ordered Zr0.75Ti0.25O2 (space group P2_1/c), at T = 300 K
functional: ML-r2SCAN
isochoric heat capacity: 2.76 MJ/(m³ K)

LaNi6Al5 (space group Fddd)
functional: ML-r2SCAN
permittivity at 633 nm (ε1): -3.7

Bi2O2(YO3) (space group Cmc2_1)
functional: ML-r2SCAN
elastic constant (C11): 174 GPa

MgZn3(GeO3)4 (space group R-3)
functional: ML-r2SCAN
highest polar longitudinal frequency: 762 cm-1